Estimated by a model fitted to DFT

polar orthorhombic HfO2, B on Hf's site next to F on O's site | ML-HSE06 | binding energy (positive if they attract) (B_Hf(-2) + F_O(-1) → B_Hf–F_O(-3)) 1.2 eV